Estimated by a model fitted to DFT

β-Ga2O3, Si_Ga substitution next to a W_Ga substitution / ML-predicted HSE06 / binding energy of the neutral pair: -0.04 eV
bixbyite Y2O3, Cd on Y's site next to Si on Y's site / estimated HSE06 / pair binding energy (Cd_Y(-1) + Si_Y(-1) → Cd_Y–Si_Y(-2)): 0.28 eV
zinc-blende SiGe, one Si atom in an interstitial position immediately neighbouring B substituting for Ge, an ordered alloy / estimated HSE06 / binding energy (positive if they attract) (B_Ge(-1) + Si_i(+2) → B_Ge–Si_i(+1)): 1.28 eV
monoclinic HfO2, molybdenum at a hafnium site next to a copper interstitial / ML-predicted HSE06 / pair binding energy at total charge -3: 0.63 eV
2H-MoS2, Nb on Mo's site next to Ti on Mo's site / ML-HSE06 / binding energy (positive if they attract) (between neutral defects): -0.05 eV
wurtzite AlN, nearest-neighbor pair of S in place of one N atom and N on the Al site / ML-estimated HSE06 / energy lowering upon pairing, N_Al(-1) + S_N(+1) → N_Al–S_N(0): 2.48 eV
2H-WSe2 (P63/mmc), one P atom in place of a host Se atom and substitutional Ti on the W site on neighbouring sites / ML-estimated HSE06 / binding energy (positive if they attract) (P_Se(-1) + Ti_W(-2) → P_Se–Ti_W(-3)): -1.18 eV
diamond, substitutional Be on the C site paired with the Li_i defect at nearest-neighbour distance / estimated HSE06 / binding energy associated with Be_C(-1) + Li_i(+1) → Be_C–Li_i(0): 2.87 eV
α-Al2O3, single Cu interstitial directly beside substitutional Fe on the Al site / surrogate HSE06 / neutral binding energy: 4.57 eV
tungstenite (WS2) (P63/mmc), Mo occupying one W site and the Re_W substitutional defect on neighbouring sites / estimated HSE06 / binding energy in the neutral charge state: -0.12 eV
zinc-blende GaP (F-43m), C on Ga's site next to interstitial C / ML-estimated HSE06 / charge-conserving binding energy for C_Ga(+1) + C_i(-1) → C_Ga–C_i(0): 2.53 eV
monoclinic ZrO2 (P21/c), nearest-neighbour pair of Mg occupying one Zr site and the K-on-Zr substitution / ML-predicted HSE06 / neutral binding energy: 1.65 eV
rutile SnO2, N on O's site next to interstitial Cr / ML-estimated HSE06 / stabilization energy of the pair in N_O(0) + Cr_i(+1) → N_O–Cr_i(+1): 1.59 eV
tetragonal SrTiO3, N at an interstitial site in the first coordination shell of an extra Na atom between lattice sites / ML-predicted HSE06 / reaction energy gain for N_i(0) + Na_i(+1) → N_i–Na_i(+1): 0.05 eV
wurtzite GaN, nearest-neighbour configuration of Se occupying one N site and interstitial Ga / estimated HSE06 / binding energy at E_F = the valence band's top: -1.31 eV
zinc-blende AlAs, F in place of one As atom paired with Ta on the Al site / surrogate HSE06 / binding energy of the pair in charge state +2: 0.85 eV